Surrogate-model predictions

crystal  functional  remark  result
Pnma Co2Si(100) on Pm-3m BaMoO3(100)  ML-predicted r²SCAN+rVV10  -  separation work 3.08 J/m^2
Fm-3m Li2Te(110) on I4/mmm Sr3Ti2O7(001)  ML-predicted r²SCAN+rVV10  -  separation work 0.53 J/m^2
Fm-3m Co(111) on F-43m InSb(111)B  ML-predicted r²SCAN+rVV10  this method failed a lab check: work of separation  separation work 2.32 J/m^2
film of V3Sb(110) (Pm-3n) on Cu3Al(100) (Pmmn)  ML-predicted r²SCAN+rVV10  -  separation work 4.03 J/m^2
film of AlB2(10-12) (P6/mmm) on BaGeO3(001) (P2_12_12_1)  ML-predicted r²SCAN+rVV10  this method failed a lab check: work of separation  separation work 1.1 J/m^2
film of TiSe2(0001) (P-3m1) on Er2O2Se(0001) (P-3m1)  ML-predicted r²SCAN+rVV10  this method failed a lab check: work of separation  separation work 0.37 J/m^2
film of SiSe2(100) (Ibam) on Er2O2Se(01-11) (P-3m1)  ML-predicted r²SCAN+rVV10  -  separation work 0.23 J/m^2
film of Cs2PtC2(11-20) (P-3m1) on Sr3SiO5(110) (P4/ncc)  ML-predicted r²SCAN+rVV10  -  separation work 0.9 J/m^2
P3121 GaPO4(0001) on Pnma SrCaSi(001)  ML-predicted r²SCAN+rVV10  -  separation work 2.93 J/m^2
Fm-3m ErSb(100) on I-42d AgAlSe2(101)  ML-predicted r²SCAN+rVV10  this method failed a lab check: work of separation  separation work 0.83 J/m^2
film of PdHg(111) (P4/mmm) on NbN(100) (Fm-3m)  ML-predicted r²SCAN+rVV10  -  separation work 1.83 J/m^2
TiN(001) on top of SrO(001)  ML-predicted r²SCAN+rVV10  this method failed a lab check: a work of adhesion's change between two substrates  ideal work of separation (W_sep) 0.81 J/m^2
Pmc21 ScAlN2(100) [wurtzite (11-20)] on I-42m NiSi3P4(101)  ML-predicted r²SCAN+rVV10  -  separation work 1.63 J/m^2
film of MoSe2(0001) (P6_3/mmc) on BaSiO3(001) (P2_12_12_1)  ML-predicted r²SCAN+rVV10  -  separation work 0.33 J/m^2
I4/mcm Hf2Ge(112) on Im-3m Li(100)  ML-predicted r²SCAN+rVV10  -  separation work 1.88 J/m^2
film of CdTe(100) (F-43m) on Ba3P14(010) (P2_1/c)  ML-predicted r²SCAN+rVV10  -  separation work 0.61 J/m^2
film of Cu(100) (Fm-3m) on Ir2Si(010) (Pnma)  ML-predicted r²SCAN+rVV10  -  separation work 4.2 J/m^2
film of ZrTe2(0001) (P-3m1) on Hf2Ge(112) (I4/mcm)  ML-predicted r²SCAN+rVV10  -  separation work 1.53 J/m^2
film of V5Si3(110) (I4/mcm) on SiO2(01-11) (P3_221)  ML-predicted r²SCAN+rVV10  this method failed a lab check: work of separation  separation work 2.39 J/m^2
film of V3Ge(110) (Pm-3n) on Si3Ge(112) (P-4m2) [diamond structure (110)]  ML-predicted r²SCAN+rVV10  this method failed a lab check: work of separation  separation work 4.33 J/m^2
film of SrHg(110) (Pm-3m) on AlAs(100) (F-43m)  ML-predicted r²SCAN+rVV10  this method failed a lab check: work of separation  separation work 1.53 J/m^2
Fm-3m YB12(111) on R-3m Ti8C5(0001)  ML-predicted r²SCAN+rVV10  -  separation work 7.99 J/m^2
P4/mmm TiAl(001) on I4/m Hf5Te4(110)  ML-predicted r²SCAN+rVV10  -  separation work 2.34 J/m^2
P212121 GeF2(011) on P-4m2 InGaSb2(100) [zincblende (110)]  ML-predicted r²SCAN+rVV10  -  separation work 0.25 J/m^2
Fm-3m Co2MnGe(110) on R3m NiS(11-20)  ML-predicted r²SCAN+rVV10  -  separation work 2.35 J/m^2
film of FeAl6(001) (Cmcm) on Ho(10-11) (P6_3/mmc)  ML-predicted r²SCAN+rVV10  -  separation work 3.02 J/m^2
film of ZnPtF6(01-12) (R-3) on MgTa2O6(101) (P4_2/mnm)  ML-predicted r²SCAN+rVV10  -  separation work 0.74 J/m^2
P63mc MoN(11-20) on Fm-3m Au(111)  ML-predicted r²SCAN+rVV10  -  separation work 2.4 J/m^2
P-6m2 WC(11-20) on Fm-3m KF(100)  ML-predicted r²SCAN+rVV10  this method failed a lab check: work of separation  separation work 0.51 J/m^2
Zn(0001) on top of B-terminated ScB2(0001)  ML-predicted r²SCAN+rVV10  this method has passed no lab check, and failed one on pairs that react  ideal work of separation (W_sep) 2.42 J/m^2
film of Th(110) (Fm-3m) on HfO2(100) (P4_2/nmc)  ML-predicted r²SCAN+rVV10  this method failed a lab check: work of separation  separation work 2.41 J/m^2
film of PtCoO2(0001) (R-3m) on CuGaSe2(103) (I-42d)  ML-predicted r²SCAN+rVV10  this method failed a lab check: work of separation  separation work 3.35 J/m^2